## N2 Ra2 Zn1 in I4/mmm, #139, (2 1 3) face
ML-r2SCAN+rVV10 results
ionization potential: 2.12 eV

## Cl6 Cs1 Mn1 Y1 in P312, #149
ML-r2SCAN+U+rVV10 results
predicted band gap: 4.58 eV